Output of a DFT surrogate (not calculations).

With ML-r²SCAN shifted to the HSE06 gap, we obtain for BaSi2SnTe (space group R32) a refractive index at long wavelengths of 3.94.
Calculations on P3221 SiO2(10-10) on P2/c Lu2WO6(100) with ML-r²SCAN+rVV10 yield an interface dipole of 2.83 eV.